Estimated by a model fitted to DFT

ferroelectric orthorhombic HfO2, W-on-Hf substitution and a single Cu interstitial side by side; ML-predicted HSE06 (remark: shallow levels aren't counted); transition level for +1/0 relative to the VBM: 4.52 eV
4H-SiC (P63mc), Ga_Si-Ni_Si pair; ML-predicted HSE06; fixed-charge binding energy (q = -3): -0.91 eV
monoclinic ZrO2, one Cl atom in place of a host O atom in the first coordination shell of As at a site normally held by Zr; ML-predicted HSE06; association energy for As_Zr(-1) + Cl_O(+1) → As_Zr–Cl_O(0): 1 eV
Al2O3 (R-3c), Ta_Al bound to a nearest-neighbour Al vacancy in charge state -1, corundum; estimated r2SCAN; hopping barrier for long-range diffusion: 2.8 eV